Output of a DFT surrogate for possibly hypothetical materials

When MgBe4Te5 (space group R3m) is calculated with ML-r2SCAN, the shear modulus is 31.3 GPa.
When amorphous Ti66P27Fe7 oxide is calculated with ML-r2SCAN+rVV10 (remark: a learned potential made the glass), the Young's modulus is 86 GPa.